Machine-learning estimates, not calculations

At the surrogate r2SCAN level, Se interstitial [+4] in Sc2O3 (Ia-3) (bixbyite) shows a long-range migration barrier of 2.02 eV.
At the ML-estimated HSE06 level, a Ni atom at an interstitial site beside In substituting for Zn in wurtzite ZnO (P63mc) shows a binding energy at E_F = the conduction band's bottom of 0.03 eV.